A fitted model's guesses for materials that may not exist (not calculations).

Calculations on Sr2YRh3S8 (R3m) (at 300 K) with ML-DFT-r2SCAN yield a lattice thermal conductivity without isotope scattering of 1.95 W/(m·K).
Calculations on a crystalline AuTi/a-HfO2 gate stack with ML-DFT-r2SCAN (remark: a learned potential made the glass; this method failed a lab check) yield an effective workfunction Φ_eff of 3.88 eV.
Calculations on a-Te-Se-Si (42 at.% Se and 16 at.% Si, balance Te) with an ML model of a learned potential yield a density of 4.37 g/cm^3.
Calculations on KZnAsO4 (I-4) with ML-DFT-HSE06 yield a predicted band gap Eg of 5.21 eV.
Calculations on the point defect V_Ge⁰ in GaFe10GeB6Pt6 (P4/mmm) (Ge-rich conditions) with ML-DFT-r2SCAN yield an E_form of 0.72 eV.
Calculations on the point defect Ac_i in Li3AcN2 (Ia-3) with ML-DFT-HSE06 (remark: further charges may be stable) yield an ε(+/0) − Ev of 2.09 eV.
With ML-DFT-r2SCAN, we obtain for InTi on amorphous ZrO2 (remark: a learned potential made the glass) an unrelaxed work of separation of 2.12 J m-2.
Calculations on Ag2BeGeS4 (C222_1) with ML-DFT-r2SCAN yield a mean κ_lat at room temperature with no phonon–isotope scattering (r2SCAN phonon BTE) of 0.81 W/(m·K).
Calculations on the (010) surface plane of NdCoSb3 (Pbcm) with an ML model of the study of adsorption in HSE06 (starting from r²SCAN's structures) yield a HSE06-calculated hydrogen adsorption energy ΔE_H of -0.32 eV.
With ML-DFT-r2SCAN, we obtain for amorphous SiO2/HfO2 with an oxide layer of 75% Pr and 25% V (remark: a learned potential made the glass; this method failed a lab check; the HfO2 is largely crystalline) a ΔVt of -0.464 V.
Calculations on KMg3Be3ZnBiTe9 (P-1) with ML-r²SCAN+rVV10 yield a predicted band gap Eg of 1.42 eV.
Calculations on interstitial H in Ag4ZnGe2S7 (Cc) with an ML model of the study of a defect (r²SCAN, against HSE06's band edges) (remark: further charges may be stable) yield a mid-gap defect formation energy in the most favourable chemical-potential limit of 1.08 eV.
With ML-DFT-HSE06, we obtain for the point defect V_P in CdGeP2 (I-42d) (remark: further charges may be stable) an ε(+/0) − Ev of 0.49 eV.
With ML-DFT-r2SCAN, we obtain for Mg5Al4Sn2 (Pbam) a predicted band gap Eg of 0.00 eV.
With ML-r²SCAN+U, we obtain for K2V2Bi2PbO11 (P-1) a hole mass of 5.4 m0.
With ML-DFT-HSE06, we obtain for the point defect I_Se in BaSe3 (P-42_1m) (remark: further charges may be stable) an ε(+/0) − Ev of 1.00 eV.
With ML-DFT-r2SCAN, we obtain for Ba4LiCa6Cr4Cu24 (Immm) a predicted band gap Eg of 0.00 eV.
Calculations on NbN(10-10) [P-6m2] deposited on NbRuSb(110) [F-43m] with ML-r²SCAN+rVV10 (remark: this method failed a lab check) yield a work of separation of 2.28 J m-2.
With ML-r²SCAN+rVV10 with HSE06 band edges, we obtain for Ir(001) on V2O5(001) (shcherbinaite structure) an electron barrier height of 0.46 eV.
Calculations on the ML h-BN/Td-WTe2 interface with ML-r²SCAN+rVV10 yield an unrelaxed work of separation W_sep of 0.25 J m-2.
Calculations on the (001) surface plane of TaW2Mo3 (P4/mmm) with ML-DFT-r2SCAN yield a γ_surf of 3.51 J m-2.
With ML-DFT-r2SCAN, we obtain for P in Al at 750 K a ΔG_seg (bulk → GB) of -0.57 eV.
With ML-r²SCAN+rVV10 with HSE06 band edges, we obtain for the SrMg2N2(0001) [P-3m1]/ZnTe(110) [F-43m] heterojunction a valence band offset Ev(SrMg2N2) − Ev(ZnTe) of 0.16 eV.
With ML-DFT-r2SCAN, we obtain for Ti2Mn2Ni3Bi (P4/nmm) a ΔEf of -0.26 eV atom⁻¹.